Machine-learned estimates follow: all values approximate what the named method would give, and none is a calculation or measurement. Some random noise has been added.

Within the ML-DFT-r2SCAN approximation, the segregation energy per atom (most stable interface position minus a position inside the semiconductor) for the arsenic-on-Si substitution located at the Si(111)/Cu (fcc) boundary (remark: an idealized interface) takes the value -0.6 eV.
The value we adopt for the ML-DFT-r2SCAN best-site segregation energy of bismuth substituting for Si located at the Si(100)/NbCrN (relaxed from COD 1528599) boundary (remark: an idealized interface) is about -0.72 eV.
At the ML-DFT-r2SCAN level, the segregation energy per dopant atom for interstitial cobalt at the boundary between SiGe(100) and a film of V₂Ga₅ (relaxed from COD 9008112) (remark: an idealized interface) is -1.8 eV.
Density functional theory with ML-DFT-r2SCAN puts the interfacial segregation energy (energy at the preferred interface site, taking the semiconductor interior as zero) for one bismuth atom in place of a host Si atom at the boundary between SiGe(100) and a film of Re (hcp) (remark: an idealized interface) at about -1.1 eV.
The ML-DFT-r2SCAN bulk-to-interface segregation energy for tin substituting for Ge at the junction of BaSi and Ge(111) (remark: an idealized interface) is -0.56 eV.
For selenium occupying one Si site at the interface that Si(110) forms with Sr (remark: an idealized interface), ML-DFT-r2SCAN gives the energy of segregation (dopant at the optimal interface site minus dopant in the semiconductor) as -5.24 eV.
The interface segregation energy (lowest-energy interface site minus semiconductor bulk site) for interstitial carbon located at the Ge(100)/PtGe₂ (CaCl2 type) boundary (remark: an idealized interface), according to ML-DFT-r2SCAN, is about -2.71 eV.
Checked the ML-DFT-r2SCAN minimum segregation energy (interface minus semiconductor interior, at the most favourable site) for the V₃Si (A15)/Si(110) heterointerface hosting the tungsten interstitial (remark: an idealized interface) and got -2.3 eV.
For a single carbon atom replacing Si at the junction of Cu and Si(100) (remark: an idealized interface), the interfacial dopant segregation energy expected from ML-DFT-r2SCAN is -0.5 eV.
Modelling chromium at an interstitial site at the boundary between Si(100) and a film of Nb₃Ge (A15) (remark: an idealized interface) with ML-DFT-r2SCAN, one finds that the segregation energy per dopant atom is -2.0 eV.
For an interface between PdSi (MnP type) and Ge(111) containing bismuth on the Ge sublattice (remark: an idealized interface), we find the ML-DFT-r2SCAN segregation energy (minimum dopant energy over interface sites minus its energy within the semiconductor) to be -1.6 eV.
If ML-DFT-r2SCAN is used for one arsenic atom in place of a host Ge atom at the junction of Sb and Ge(100) (remark: an idealized interface), the resulting interface segregation energy (referenced to the dopant inside the semiconductor, negative if the best interface site attracts it) is -1.38 eV.
Note on a substitutional tellurium atom in the interfacial region of YB₂/Si(100) (remark: an idealized interface): interface segregation energy (lowest-energy interface site minus semiconductor bulk site) with ML-DFT-r2SCAN is -2.01 eV.
